{"compound": "Al₁₁Ga₂Cu₂₁Ag₅Pt₇", "space_group": "I4/mmm, No. 139", "method": "ML-r²SCAN", "perceptual lightness L*": 81.0}
{"compound": "LaAl2Ge", "space_group": "P63/mmc", "method": "ML-r²SCAN", "ħω of the lowest plasmon [eV]": 13.9}
{"compound": "LiAlSnS₄", "space_group": "Imma, No. 74", "method": "ML-r²SCAN", "net spin moment [Bohr magnetons per atom]": 0.000}
{"compound": "CoRuO₄", "space_group": "I4₁/a, No. 88", "method": "ML-PBEsol+U", "wavenumber of the highest-lying longitudinal polar phonon [1/cm]": 761}
{"compound": "orthorhombic holmium orthoferrite", "system": "neutral Va_Ho, μ_Ho at the Ho-rich limit", "method": "ML-r2SCAN+U", "remark": "4f moments left out", "change in net magnetic moment [μ_B]": 1.04}
{"compound": "KVMnO₅", "space_group": "P2₁/c, No. 14", "method": "ML-r²SCAN", "hydrostatic bulk modulus [GPa]": 65}
{"compound": "CaIr2Sb2", "space_group": "I4/mmm", "method": "ML-r²SCAN", "solar absorptance αs (opaque) [%]": 50.0}
{"compound": "Sr2PtSi3", "space_group": "Fmmm", "method": "ML-r²SCAN", "abs. cross section per particle volume (small sphere in water, 700–1350 nm) [μm²/μm³]": 9.2}